Br3ITh (C2/m, #12) | ML-r2SCAN+rVV10 | electron effective mass 5.7 mₑ
Tl3RhF6 (Fm-3m) | ML-r2SCAN+rVV10 | electron effective mass 0.76 mₑ
F<sub>13</sub>LiTl<sub>3</sub>V<sub>2</sub>Zn<sub>2</sub> (P-1, no. 2) | ML-r2SCAN+U | electron effective mass 3.0 mₑ
CaCl<sub>6</sub>Pu (R-3, no. 148) | ML-r2SCAN+rVV10 | electron effective mass 22.1 mₑ
CoCrO<sub>8</sub>P<sub>2</sub> (P2<sub>1</sub>2<sub>1</sub>2<sub>1</sub>, no. 19) | ML-DFT-r2SCAN | electron effective mass 9.9 mₑ
HfInO<sub>6</sub>Re (P4<sub>2</sub>nm, no. 102) | ML-DFT-r2SCAN | electron effective mass 5.7 mₑ
La<sub>2</sub>NP (Pnma, no. 62) | ML-r2SCAN+rVV10 | electron effective mass 0.51 mₑ
NaLi22Cr3HN13 (C2/c) | ML-DFT-r2SCAN | electron effective mass 5.4 mₑ
P<sub>2</sub>S<sub>6</sub>Sb (P4<sub>2</sub>/m, no. 84) | ML-r2SCAN+rVV10 | electron effective mass 1.51 mₑ
Bi<sub>3</sub>I<sub>6</sub>Te<sub>2</sub>Tl (C2, no. 5) | ML-DFT-r2SCAN | electron effective mass 0.41 mₑ
La<sub>4</sub>Sc<sub>3</sub>Te<sub>12</sub>Y (P2<sub>1</sub>/m, no. 11) | ML-r2SCAN+rVV10 | electron effective mass 0.72 mₑ
Ga10H8Hg2N6Zn4 (C2/c) | ML-r2SCAN+rVV10 | electron effective mass 0.32 mₑ
C<sub>6</sub>H<sub>9</sub>BrN<sub>4</sub>O (P-1, no. 2) | ML-r2SCAN+rVV10 | electron effective mass 5.7 mₑ
O<sub>6</sub>SeY<sub>2</sub> (C2/c, no. 15) | ML-DFT-r2SCAN | electron effective mass 0.81 mₑ
C<sub>17</sub>H<sub>21</sub>N (P-1, no. 2) | ML-DFT-r2SCAN | electron effective mass 5.9 mₑ
Pb<sub>2</sub>Se<sub>5</sub>ZnZr (Cmc2<sub>1</sub>, no. 36) | ML-r2SCAN+rVV10 | electron effective mass 0.68 mₑ